Machine-learning estimates, not calculations

{"formula": "monoclinic Ga2O3", "case": "C on O's site next to Mo on Ga's site", "xc": "ML-estimated HSE06", "remark": "shallow levels aren't counted", "(+4/+3) level measured from the valence band maximum [eV]": 1.63}
{"formula": "4H-SiC", "sg": "P63mc", "case": "nearest-neighbor pair of a vacant Si site and a Re atom occupying a Si site", "xc": "ML-predicted HSE06", "binding energy for all-neutral constituents [eV]": 2.22}
{"formula": "m-ZrO2", "case": "Be on Zr's site next to In on Zr's site", "xc": "ML-predicted HSE06", "remark": "shallow levels aren't counted", "energy of the 0/-1 transition above the valence band top [eV]": 1.05}
{"formula": "w-AlN", "case": "Zr_Al substitution beside Sc at an Al site", "xc": "ML-predicted HSE06", "binding energy (positive if they attract) (Fermi level at the conduction band's bottom) [eV]": 0.58}
{"formula": "θ-Al2O3", "sg": "C2/m", "case": "Hf on Al's site next to Na on Al's site", "xc": "ML-HSE06", "complex binding energy with E_F at mid-gap [eV]": 1.21}
{"formula": "CaF2", "sg": "Fm-3m", "case": "complex of an extra, interstitial Cl atom and a F interstitial", "xc": "ML-HSE06", "energy gain upon Cl_i(+1) + F_i(-1) → Cl_i–F_i(0) [eV]": 1.19}
{"formula": "ZrSiO4", "sg": "I41/amd", "case": "Be atom at an interstitial site next to an extra, interstitial Mn atom", "xc": "estimated HSE06", "remark": "shallow levels aren't counted", "transition level above valence band (+6/+5) [eV]": 0.54}
{"formula": "orthorhombic Si2N2O", "case": "complex of Cl substituting for O and La in place of one Si atom", "xc": "ML-predicted HSE06", "reaction energy gain for Cl_O(+1) + La_Si(0) → Cl_O–La_Si(+1) [eV]": 1.15}
{"formula": "zinc-blende ZnTe", "case": "Li interstitial adjacent to the Ni_Zn substitutional defect", "xc": "ML-HSE06", "neutral complex dissociation energy [eV]": 1.6}
{"formula": "silicon-I", "case": "complex of a vanadium interstitial and a lattice vacancy", "xc": "surrogate HSE06", "E_bind (Fermi energy at the valence band edge, isolated defects minus complex) [eV]": 1.75}
{"formula": "SrTiO3", "sg": "I4/mcm", "case": "Zn atom at an interstitial site carrying total charge 0, tetragonal", "xc": "ML-r2SCAN", "long-range migration barrier [eV]": 1.1}
{"formula": "wurtzite BeO", "sg": "P63mc", "case": "N on O's site next to interstitial F", "xc": "surrogate HSE06", "binding energy (positive if they attract) (N_O(-1) + F_i(-3) → N_O–F_i(-4)) [eV]": -0.88}
{"formula": "SnO", "sg": "P4/nmm", "case": "interstitial K atom in the +1 charge state, tetragonal", "xc": "surrogate r2SCAN", "activation energy for migration [eV]": 0.49}
{"formula": "ZnO", "case": "Mo on Zn moving with a neighbouring V_Zn in charge state +2, wurtzite", "xc": "ML-estimated r2SCAN", "energy barrier for diffusion (excluding formation) [eV]": 1.9}
{"formula": "zinc-blende CdTe", "case": "Hf_Cd-H_i pair", "xc": "surrogate HSE06", "Fermi-level-dependent binding energy at the conduction band's bottom [eV]": 1.08}
{"formula": "anatase TiO2", "case": "interstitial Mn directly beside one Ni atom in an interstitial position", "xc": "ML-predicted HSE06", "binding energy (positive if they attract) (Mn_i(0) + Ni_i(+1) → Mn_i–Ni_i(+1)) [eV]": 0.3}